These calculated values have been blurred a little, so none is exact

According to approximate HSE06, the V_Al defect as a nearest neighbour of Y occupying one Al site in alpha-Al2O3 in R-3c (remark: Y_Al–v_Al can rearrange into a lower defect; v_Al can rearrange into a lower defect) has a charge-conserving binding energy for Y_Al(0) + v_Al(0) → Y_Al–v_Al(0) of 1.12 eV. At the approximate HSE06 level, Ge on the Si site beside B substituting for Si in low quartz (SiO2) (remark: the host may rearrange around B_Si–Ge_Si(-3); some electrons of B_Si–Ge_Si(-3) may be the host's own; B_Si–Ge_Si(-3) may not be converged) shows a charge-conserving binding energy for B_Si(-1) + Ge_Si(-1) + e⁻ → B_Si–Ge_Si(-3) of 0.68 eV.